{"formula": "C8H17N3O4", "sg": "P21, monoclinic", "xc": "ML-HSE06", "predicted band gap E_g [eV]": 6.4}
{"formula": "KYCd2Te4", "sg": "P-1, triclinic", "xc": "ML-DD-r²SCANH with spin-orbit coupling", "predicted band gap E_g [eV]": 2.3}
{"formula": "Li3Lu2CrPdS2O12", "sg": "P4122", "xc": "ML-HSE06", "predicted band gap E_g [eV]": 3.2}
{"formula": "CaLaAl3O7", "sg": "Cmm2, orthorhombic", "xc": "ML-HSE06", "predicted band gap E_g [eV]": 6.1}
{"formula": "Zr6GeNp2O18", "sg": "P21", "xc": "ML-HSE06", "predicted band gap E_g [eV]": 3.0}
{"formula": "La3ScO6", "sg": "Ia-3", "xc": "ML-G0W0 with spin-orbit coupling", "predicted band gap E_g [eV]": 4.5}
{"formula": "LiTaN2", "sg": "Cm, monoclinic", "xc": "ML-HSE06", "predicted band gap E_g [eV]": 2.2}
{"formula": "Mg5Zn5Re4N16", "sg": "P-4, tetragonal", "xc": "ML-HSE06", "predicted band gap E_g [eV]": 2.7}
{"formula": "potassium calcium iodide (KCaI3)", "sg": "R3c, rhombohedral", "xc": "ML-DD-r²SCANH with spin-orbit coupling", "predicted band gap E_g [eV]": 6.2}
{"formula": "CaNbO4", "sg": "P-1, triclinic", "xc": "ML-HSE06 with spin-orbit coupling", "predicted band gap E_g [eV]": 4.8}
{"formula": "Mo2PtB6", "sg": "Cmcm", "xc": "ML-HSE06", "predicted band gap E_g [eV]": 0.0}
{"formula": "LiCaMnH6", "sg": "F-43m, cubic", "xc": "ML-HSE06", "predicted band gap E_g [eV]": 2.5}